# Estimates from a network trained on simulations (not first-principles results)

Task: estimate the ML-r²SCAN result for ZnY3Se4 (space group Cmmm).
Answer: plasma frequency 3.7 eV

Task: estimate the ML-r²SCAN result for Ba2YAs3 (space group C2/m).
Answer: plasma frequency 1.9 eV

Task: estimate the ML-r²SCAN result for TiIn5Ga6Ir2 (space group P422).
Answer: plasma frequency 2.8 eV

Q: What does ML-r²SCAN give for Ti2CoAl (space group P4/mmm)?
A: The plasma frequency is 3.0 eV.

Q: What does ML-r²SCAN give for PdPtP (space group Pnma)?
A: The plasma frequency is 4.0 eV.

Q: What does ML-r²SCAN give for MnNb12 (space group I4/mmm)?
A: The plasma frequency is 4.8 eV.

Task: estimate the ML-r²SCAN result for Nb5Ga2As (space group I4/mcm).
Answer: plasma frequency 2.9 eV

Q: What does ML-r²SCAN give for CrFeAs2 (space group Pnnm)?
A: The plasma frequency is 3.3 eV.

Q: What does ML-r²SCAN give for Ba2AgSn6 (space group P-3m1)?
A: The plasma frequency is 4.3 eV.

Q: What does ML-r²SCAN give for ordered Ni3Ge0.5Si0.5 (space group P4/mmm)?
A: The plasma frequency is 2.1 eV.

Task: estimate the ML-r²SCAN result for Ti8Nb11Al2CrRu2 (space group P4/mmm).
Answer: plasma frequency 3.6 eV

Q: What does ML-r²SCAN give for Ta14NbIr (space group Cmmm)?
A: The plasma frequency is 5.8 eV.

Q: What does ML-r²SCAN give for Nb3NiSi2 (space group Pnma)?
A: The plasma frequency is 2.3 eV.

Q: What does ML-r2SCAN+rVV10 give for Ba3AuSb (space group P21/m)?
A: The plasma frequency is 1.4 eV.

Task: estimate the ML-r²SCAN result for SrIn5Mn2 (space group Immm).
Answer: plasma frequency 3.3 eV

Task: estimate the ML-r²SCAN result for Y2Pd4Pt3Au3 (space group C2/m).
Answer: plasma frequency 3.7 eV

Q: What does ML-r²SCAN give for Ir14RhCu (space group Amm2)?
A: The plasma frequency is 5.2 eV.

Q: What does ML-r²SCAN give for MgMn3Mo4As8 (space group Pmn21)?
A: The plasma frequency is 1.6 eV.

Q: What does ML-r2SCAN+rVV10 give for Ba2La4Lu3As2 (space group I4/mmm)?
A: The plasma frequency is 2.1 eV.

Task: estimate the ML-r²SCAN result for VNi5Pd6 (space group P6322).
Answer: plasma frequency 3.4 eV

Task: estimate the ML-r²SCAN result for Mn14Nb2Co7GeRu8 (space group P3m1).
Answer: plasma energy in r2SCAN 2.0 eV

Q: What does ML-r²SCAN give for Al5UCo4 (space group C2/c)?
A: The plasma frequency is 1.9 eV.

Q: What does ML-r2SCAN, from the Fermi surface give for RbNb2S4 (space group Imm2)?
A: The mean plasma frequency is 2.1 eV.

Q: What does ML-r²SCAN give for Sc4Ti8In3S3N6 (space group P-6m2)?
A: The plasma frequency is 2.5 eV.

Task: estimate the ML-r²SCAN result for LaRuIrGa2 (space group I-4m2).
Answer: plasma frequency 2.4 eV

Q: What does ML-r²SCAN give for W5Mo7 (space group P2/m)?
A: The plasma frequency is 7.4 eV.

Task: estimate the ML-r²SCAN result for Li5AuB6C6 (space group R-3m).
Answer: plasma frequency 2.2 eV

Task: estimate the ML-r²SCAN result for FePd2Ag (space group P4/mmm).
Answer: plasma frequency 5.9 eV

Task: estimate the ML-r²SCAN result for Hf3Ta3Bi2B (space group P-62m).
Answer: plasma frequency 2.2 eV

Q: What does ML-r²SCAN give for Y3SiS2 (space group P-3m1)?
A: The plasma frequency is 3.9 eV.

Q: What does ML-r²SCAN give for Co2NiPt5 (space group Pbam)?
A: The plasma frequency is 5.2 eV.

Q: What does ML-r²SCAN give for Y2Ru3Si (space group R-3m)?
A: The plasma frequency is 3.7 eV.